cubic SmRh (100)/orthorhombic BaAu$_2$P$_4$ (001); ML-r²SCAN+rVV10 with HSE06 band edges (remark: this method failed a lab check; 4f levels left out); φ$_{Bn}$: 0.31 eV
hexagonal Ta$_2$AlC (0001)/cubic HfO$_2$ (111); ML-r²SCAN+rVV10 with HSE06 band edges (remark: this method failed a lab check); φ$_{Bn}$: 1.39 eV
RuAl(110) contact to LiCoO₂(0001); ML-r²SCAN+rVV10 with HSE06 band edges (remark: this method failed a lab check); φ$_{Bn}$: 2.38 eV
Pnnm NiSb2(110) on P42/nmc Zn3P2(001); ML-r²SCAN+rVV10 with HSE06 band edges (remark: this method failed a lab check); φ$_{Bn}$: 0.92 eV
I4/mmm MoSi2(110) on P3121 GaPO4(10-12), fit 3; ML-r²SCAN+rVV10 with HSE06 band edges (remark: this method failed a lab check); φ$_{Bn}$: 2.34 eV
tetragonal TiAl$_3$ (001)/tetragonal ZnSnAs$_2$ (110); ML-r²SCAN+rVV10 with HSE06 band edges (remark: this method failed a lab check); φ$_{Bn}$: 0.11 eV
cubic TbHg (100)/trigonal TiS$_2$ (0001); ML-r²SCAN+rVV10 with HSE06 band edges (remark: this method failed a lab check; 4f levels left out); φ$_{Bn}$: 0.15 eV
tetragonal Sn (110)/monoclinic GdNbO$_4$ (010); ML-r²SCAN+rVV10 with HSE06 band edges (remark: this method failed a lab check; 4f levels left out); φ$_{Bn}$: 1.01 eV
Pm-3m RuAl(111) on R-3m TlErSe2(0001); ML-r²SCAN+rVV10 with HSE06 band edges (remark: this method failed a lab check; 4f levels left out); φ$_{Bn}$: 0.88 eV
W (110) [Im$\bar{3}$m]/rhombohedral KErS$_2$ (10$\bar{1}$4); ML-r²SCAN+rVV10 with HSE06 band edges (remark: this method failed a lab check; 4f levels left out); φ$_{Bn}$: 0.56 eV
Pm-3m LaZn(100) on P-3m1 Ce2N2Se(01-11); ML-r²SCAN+rVV10 with HSE06 band edges (remark: this method failed a lab check); φ$_{Bn}$: 0.43 eV
cubic CoSi$_2$ (110)/tetragonal GeO$_2$ (110); ML-r²SCAN+rVV10 with HSE06 band edges (remark: this method failed a lab check); φ$_{Bn}$: 0.46 eV
cubic VRh$_3$ (110)/cubic YPtSb (110); ML-r²SCAN+rVV10 with HSE06 band edges (remark: this method failed a lab check); φ$_{Bn}$: 0.75 eV
Fd-3m LiGa(100) on P63/mmc MgMoN2(10-10), fit 4; ML-r²SCAN+rVV10 with HSE06 band edges (remark: this method failed a lab check); φ$_{Bn}$: 1.40 eV
P6/mmm MgB2(10-10) on P4/nmm SmSF(001); ML-r²SCAN+rVV10 with HSE06 band edges (remark: this method failed a lab check; 4f levels left out); φ$_{Bn}$: -0.23 eV
orthorhombic Cu$_2$GeTe$_3$ (101)/cubic PbPo (100); ML-r²SCAN+rVV10 with HSE06 band edges (remark: this method failed a lab check); φ$_{Bn}$: -0.14 eV
I4/m Zr5Te4(110) on Pmna PdP2O6(210); ML-r²SCAN+rVV10 with HSE06 band edges (remark: this method failed a lab check); φ$_{Bn}$: 2.18 eV
orthorhombic AuSn$_4$ (001)/cubic NaBr (100); ML-r²SCAN+rVV10 with HSE06 band edges (remark: this method failed a lab check); φ$_{Bn}$: 2.48 eV
tetragonal MoSi$_2$ (001)/cubic MgSe$_2$ (100); ML-r²SCAN+rVV10 with HSE06 band edges (remark: this method failed a lab check); φ$_{Bn}$: 1.70 eV
cubic SrMg (111)/tetragonal LaSF (101), lattice match 3; ML-r²SCAN+rVV10 with HSE06 band edges (remark: this method failed a lab check); φ$_{Bn}$: -0.33 eV
tetragonal WSi$_2$ (110)/trigonal HfSe$_2$ (0001); ML-r²SCAN+rVV10 with HSE06 band edges (remark: this method failed a lab check); φ$_{Bn}$: 0.16 eV
P63/mmc Zr(10-10) on I41/amd HfSiO4(101); ML-r²SCAN+rVV10 with HSE06 band edges (remark: this method failed a lab check); φ$_{Bn}$: 2.61 eV
hexagonal Ru (0001)/RbSnI$_3$ (100) [Pm$\bar{3}$m], lattice match 3; ML-r²SCAN+rVV10 with HSE06 band edges (remark: this method failed a lab check); φ$_{Bn}$: 0.60 eV
orthorhombic HfGe$_2$ (001)/orthorhombic ZnSiN$_2$ (010); ML-r²SCAN+rVV10 with HSE06 band edges (remark: this method failed a lab check); φ$_{Bn}$: 2.18 eV